Q: What does ML-r²SCAN give for B6CrC6F2 [R-3m]?
A: The E_form is -0.6 eV/atom.

Task: estimate the ML-r²SCAN result for PbZrSi2O8 [P-3m1, #164].
Answer: E_form -2.6 eV/atom

Q: What does ML-r²SCAN give for Ti9Al8Cr2Fe5 [P3, #143]?
A: The E_form is -0.3 eV/atom.

Q: What does ML-r²SCAN give for InTa3O6 [P4/mmm, #123]?
A: The E_form is -2.4 eV/atom.

Q: What does ML-rev-vdW-DF2 give for Cs2Sb6Se9S3 [P-1, #2]?
A: The E_form is -0.4 eV/atom.

Q: What does ML-revTPSS give for PtW4C4 [P4332, #212]?
A: The E_form is 0.0 eV/atom.

Q: What does ML-r2SCAN+rVV10 give for Al3Tl3AgSbCl16 [P-1, #2]?
A: The E_form is -1.5 eV/atom.

Task: estimate the ML-r²SCAN result for Zr2TaMn [P4mm, #99].
Answer: E_form 0.1 eV/atom

Q: What does ML-r²SCAN give for InGaF4 [Pnnm, #58]?
A: The E_form is -2.5 eV/atom.

Task: estimate the ML-r²SCAN result for WNiPd4 [P2/m, #10].
Answer: E_form 0.0 eV/atom

Q: What does ML-r2SCAN+rVV10 give for KHf2P2Se8Cl [P21]?
A: The E_form is -1.0 eV/atom.

Q: What does ML-HSE06+D3 give for LiAlMg2S4 [P21, #4]?
A: The E_form is -1.5 eV/atom.

Q: What does ML-r²SCAN give for Nb3C2 [Immm, #71]?
A: The E_form is -0.6 eV/atom.

Task: estimate the ML-r²SCAN result for Cu3Au2Ga4 [C2/m, #12].
Answer: E_form -0.1 eV/atom

Q: What does ML-r2SCAN+rVV10 give for Rb3NbSe4 [Pnma, #62]?
A: The E_form is -1.3 eV/atom.

Q: What does ML-r²SCAN give for PdO3 [P21/m]?
A: The E_form is -0.2 eV/atom.

Q: What does ML-r²SCAN give for Ba4Sr2V2RhO15 [I-4, #82]?
A: The E_form is -2.6 eV/atom.

Q: What does ML-r²SCAN give for Ba2SrPd [P2/m, #10]?
A: The E_form is -0.3 eV/atom.

Q: What does ML-r²SCAN give for Mg8Pd2In [C2/m, #12]?
A: The E_form is -0.3 eV/atom.

Q: What does ML-r2SCAN+rVV10 give for Hg2Cd3TeSe4 [Imm2]?
A: The E_form is -0.5 eV/atom.

Task: estimate the ML-r²SCAN result for Ba12Ag3PdRu4 [P3m1, #156].
Answer: E_form 0.0 eV/atom

Q: What does ML-GGA-PBEsol give for VSbP [P2/m, #10]?
A: The E_form is -0.4 eV/atom.

Task: estimate the ML-r2SCAN+rVV10 result for InAl4As5 [I-4m2, #119].
Answer: E_form -0.5 eV/atom

Task: estimate the ML-r²SCAN result for Am2Zr7O16 [R-3, #148].
Answer: E_form -3.7 eV/atom